crystal & space group & case & theory & remark & (1-/0) CTL above the VBM [eV] \\
\hline
Zn$_3$Te$_2$S & #156 & $\mathrm{Te_{S}}$ defect & ML-DFT-HSE06 & further charges may be stable & 1.55 \\